Compound & Symmetry & System & Method & Surface energy [J/m^2] \\
\hline
Cl$_6$GeTh & R3 & (10-17)-oriented surface & ML-r²SCAN+rVV10 & 0.17 \\